Machine-learning estimates, not calculations

F-43m ZrCoBi(110) on P213 RuSi(100)
functional: ML-predicted r²SCAN+rVV10
work of separation per unit area: 2.78 J m-2

P-31c Ti3O(10-11) on Pnna GeAsSe(001)
functional: ML-predicted r²SCAN+rVV10
remark: this method failed a lab check: work of separation
work of separation per unit area: 2.75 J m-2

hexagonal NbSe2(0001) grown on cubic Co2MnGa(100)
functional: ML-predicted r²SCAN+rVV10
work of separation per unit area: 1.85 J m-2

Pnnm FeP2(010) on Pbca HfO2(010)
functional: ML-predicted r²SCAN+rVV10
work of separation per unit area: 1.84 J m-2

cubic ZrIr3(111) grown on hexagonal ScAl3C3(0001)
functional: ML-predicted r²SCAN+rVV10
remark: this method failed a lab check: work of separation
work of separation per unit area: 2.11 J m-2

cubic LuMg(110) grown on rhombohedral CsICl2(10-11)
functional: ML-predicted r²SCAN+rVV10
remark: this method failed a lab check: work of separation
work of separation per unit area: 2.52 J m-2

anti-ThCr2Si2-type Gd2BiO2(001) grown on tetragonal ZrAl3(001)
functional: ML-predicted r²SCAN+rVV10
work of separation per unit area: 2.62 J m-2

hexagonal Cd(0001) grown on cubic AlP(110)
functional: ML-predicted r²SCAN+rVV10
remark: this method failed a lab check: work of separation
work of separation per unit area: 0.65 J m-2